Neural-network predictions for possibly hypothetical materials (not simulated directly):

When the beryllium tungsten nitride BeWN2 in P-1 is calculated with ML-HSE06, the ε∞ is 10.
When C16H12N8Mg in P2_1 is calculated with ML-HSE06, the estimated Eg is 4.1 eV.
We ran ML-r2SCAN on the a-SiO2/a-HfO2 heterostructure with a ternary oxide interlayer of 75 cation% Th and 25 cation% Gd (remark: a learned potential made the glass; this method failed a lab check; the HfO2 is largely crystalline) and found that its threshold voltage shift ΔVth is -0.40 V.
We ran ML-r2SCAN on a ZrMo2/ZnO(000-1) Schottky contact and found that its specific interface energy γi is -3.9 J/m2.
We ran ML-r2SCAN on Co13Ni2Rh6 intermetallic in Cmcm and found that its estimated Eg is 0.0 eV.
When melt-quenched amorphous Al0.74B0.16Ge0.1O1.55 is calculated with ML-r²SCAN+rVV10 (remark: a learned potential made the glass), the E_form is -2.9 eV/atom.
When tantalum pentoxide (Ta2O5) in C2/m (temperature: 300 K) is calculated with ML-r2SCAN, the κ_lat without phonon-isotope scattering is 10 W/m-K.
We ran ML-r²SCAN, quasi-harmonic to first order on Hf5Si4 in P41212 and found that its average linear CTE at room temperature (r2SCAN) is 7 ×10⁻⁶ K⁻¹.
We ran ML-RPBE on the (601) facet of tin copper arsenide Sn3Cu4As4 in C2/m and found that its RPBE adsorption energy of O is 0.8 eV.
We ran ML-r2SCAN on the terbium nickel silicide TbNiSi in Pnma and found that its ωp is 3.4 eV.
When CuGaI2Br2 in C2 is calculated with ML-r²SCAN+rVV10, the mh* is 2.3 m_0.
We ran ML-HSE06 on Cs4Zr3Se14 in C2/c and found that its estimated Eg is 2.0 eV.
We ran ML-r2SCAN on a CaSi/InAlP2(001) Schottky contact and found that its specific interface energy γi is -0.5 J/m2.
When a single Cd ↔ Hg site swap in mercury cadmium oxide HgCd2O3 in Imm2 (charge: 0) is calculated with ML-r2SCAN, the total energy change on exchanging the positions of two nearby atoms is -0.1 eV.
We ran ML-r2SCAN on a HfH2/AlGaN2(000-1) Schottky contact and found that its specific interface energy γi is 0.3 J/m2.
When a Ga interstitial defect in Bi2Te2S in R-3m is calculated with an ML model of the study of a defect (r²SCAN+rVV10, against HSE06's band edges) (remark: further charges may be stable), the defect formation energy at mid-gap under the most favorable growth conditions is 0.8 eV.
We ran ML-r2SCAN on the (10-11) facet of Pd2Mo4CoFe intermetallic in R-3m and found that its surface energy σ is 2.5 J/m2.
When Ag3OI in Pm-3m (temperature: 300) is calculated with ML-r2SCAN, the isotopically pure average lattice thermal conductivity at room temperature (r2SCAN, BTE) is 0.9 W/m-K.
We ran ML-r2SCAN on CaLaMg10 intermetallic in Pmmm and found that its incompressibility is 36 GPa.
When the barium niobium cadmium fluoride BaNbCdF7 in C2/m is calculated with ML-r²SCAN and HSE06, the ε(0) is 10.
We ran ML-r2SCAN on the (10-12) surface of Sc3P2Te in P-3m1 and found that its E_vac − EF is 3.6 eV.
We ran ML-DD-RSH-CAM on Nb replacing W in tungsten diselenide (WSe2) in P6_3/mmc (remark: further charges may be stable) and found that its (0/−) level relative to the valence band maximum is 0.1 eV.
When the (010) facet of uranium silver sulfide U2AgS in Cmcm is calculated with ML-r2SCAN, the E_vac − EF is 3.2 eV.
We ran ML-HSE06 on a Cu vacancy in AgCuHgSiTe4 in I-4 (remark: further charges may be stable) and found that its (0/−) level relative to the valence band maximum is 0.0 eV.